# Approximate values from a learned model (not calculations)

According to ML-DFT-r2SCAN, C6H28As4N2O20Zn4 (space group P-1) has a r2SCAN gap without the coupling of 4.44 eV.

According to ML-DFT-r2SCAN, Be3Ca2Rb6H16 (space group I-42d) has a r2SCAN gap without the coupling of 4.35 eV.

At the ML-DFT-r2SCAN level, V3Al3Te2O18 (space group P213) shows a r2SCAN gap without the coupling of 3.44 eV.

According to ML-DFT-r2SCAN, ordered GeTe0.4S1.6 (space group P-4) has a r2SCAN gap without the coupling of 1.82 eV.

At the ML-DFT-r2SCAN level, Tl4TeSeCl12 (space group Fm-3m) shows a r2SCAN gap without the coupling of 2.25 eV.

According to ML-DFT-r2SCAN, ZnCs3Br5 (space group I4/mcm) has a r2SCAN gap without the coupling of 4.34 eV.

According to ML-DFT-r2SCAN, Fr3ZnBr5 (space group Pnma) has a r2SCAN gap without the coupling of 4.15 eV.

According to ML-DFT-r2SCAN, Cu3Tl2UO9 (space group P-3m1) has a r2SCAN gap without the coupling of 0.59 eV.

According to ML-DFT-r2SCAN, C10H4At2O3 (space group P-1) has a r2SCAN gap without the coupling of 2.07 eV.

According to ML-DFT-r2SCAN, Sc2Y2N2O3 (space group C2/m) has a r2SCAN gap without the coupling of 1.66 eV.

According to ML-DFT-r2SCAN, K2CaF4 (space group I41/amd) has a r2SCAN gap without the coupling of 6.98 eV.

According to ML-DFT-r2SCAN, LiFrCl2F8 (space group C2/m) has a r2SCAN gap without the coupling of 3.82 eV.

According to ML-DFT-r2SCAN, K2SCl6 (space group P21/c) has a r2SCAN gap without the coupling of 2.40 eV.

At the ML-DFT-r2SCAN level, BOF (space group Cm) shows a r2SCAN gap without the coupling of 7.73 eV.

According to ML-DFT-r2SCAN, Ti8InCs5 (space group R-3m) has a r2SCAN gap without the coupling of 0.49 eV.

According to ML-DFT-r2SCAN, BiLa3SeS3Cl4 (space group P21) has a r2SCAN gap without the coupling of 2.67 eV.

At the ML-DFT-r2SCAN level, BeCdGe2O6 (space group P212121) shows a r2SCAN gap without the coupling of 3.21 eV.

According to ML-DFT-r2SCAN, Ge2Ta2O12Te (space group Cc) has a r2SCAN gap without the coupling of 3.64 eV.

According to ML-DFT-r2SCAN, LaSeO4I (space group C2/m) has a r2SCAN gap without the coupling of 2.41 eV.

At the ML-DFT-r2SCAN level, ZrLa2Na2Se6 (space group C2/m) shows a r2SCAN gap without the coupling of 1.91 eV.

According to ML-DFT-r2SCAN, Sr2GaAlTe4 (space group C2) has a r2SCAN gap without the coupling of 1.39 eV.

According to ML-DFT-r2SCAN, TcAsO2I8 (space group P63/m) has a r2SCAN gap without the coupling of 0.52 eV.

At the ML-DFT-r2SCAN level, Si28H20Cl6N4 (space group P-1) shows a r2SCAN gap without the coupling of 1.27 eV.

According to ML-DFT-r2SCAN, Zn2VTl2PSe6F2 (space group P-1) has a r2SCAN gap without the coupling of 1.06 eV.